Mo(110) on CeO2(110) (fluorite structure)
functional: ML-r²SCAN+rVV10 with HSE06 band edges
n-type Schottky barrier: 0.57 eV

Os(0001)/corundum-structured Ga₂O₃(0001) interface
functional: ML-r²SCAN+rVV10 with HSE06 band edges
n-type Schottky barrier: 1.99 eV